Within ML-DFT (r2SCAN), Zn₂P₂S₇ (021) (space group C2/m) is found to have an E_surf of 0.1 J m⁻². Hg₄OSeS₂ (100) (space group I4̄2m) was studied in ML-r2SCAN+rVV10, where its E_surf equals 0.3 J m⁻².